# Properties predicted by machine learning for known or invented materials (not simulated directly)

With ML-r2SCAN+rVV10, we obtain for Zr (0001) deposited on YVO4 (110) (remark: this method failed a lab check) an effective work of adhesion min(W_sep, 2γ_metal) of 2.21 J m-2.

Calculations on Y (0001) deposited on W2C (111) with ML-r2SCAN+rVV10 (remark: this method failed a lab check) yield an effective work of adhesion min(W_sep, 2γ_metal) of 2.33 J m-2.